Machine-learning estimates, not calculations

* HfZrO4 [Pc], In on Hf's site next to Mg on Hf's site, an ordered alloy: ML-HSE complex binding energy for In<sub>Hf</sub><sup>-1</sup> + Mg<sub>Hf</sub><sup>+1</sup> -> (In<sub>Hf</sub>-Mg<sub>Hf</sub>)<sup>0</sup> (positive means attraction) 0.93 eV